Formula  Functional  Minimum interfacial distance [Å]
PrOI(001) on BAs(110)  ML-r2SCAN+rVV10  3.78
NbGe$_2$(0001) on IrO$_2$(100)  ML-r2SCAN+rVV10  1.87
Fm-3m Rh(100) on I41md NbAs(001)  ML-r2SCAN+rVV10  2.53
Pt(111) on ZnSe$_2$(100)  ML-r2SCAN+rVV10  2.37
MgGeP$_2$(001) on rhombohedral BaTiO$_3$(11-20)  ML-r2SCAN+rVV10  1.78
KBiS$_2$(10-14) on InGaP$_2$(100) [zincblende (110)]  ML-r2SCAN+rVV10  2.43
SrHg(110) on hexagonal GaN(0001)B, fit 4  ML-r2SCAN+rVV10  2.43
LaBO$_3$(101) on Ge(100), fit 2  ML-r2SCAN+rVV10  1.95
AlB$_2$(0001) on Cu(100), fit 3  ML-r2SCAN+rVV10  2.13
BaAgP(0001) on MnS(100)  ML-r2SCAN+rVV10  3.21
P4/nmm ThOS(001) on I41/amd ThSiO4(100)  ML-r2SCAN+rVV10  2.39
Mg$_2$Ge(110) on CaS(100)  ML-r2SCAN+rVV10  2.64
RbSmSe$_2$(10-14) on cubic CdS(100)  ML-r2SCAN+rVV10  2.70
CaZn$_2$P$_2$(10-11) on Ti$_3$AlN(100)  ML-r2SCAN+rVV10  2.37
AlInAs$_2$(100) [zincblende (110)] on SrGd$_2$O$_4$(100), fit 2  ML-r2SCAN+rVV10  1.75
MnGa(001) on YH$_2$(110), fit 3  ML-r2SCAN+rVV10  1.91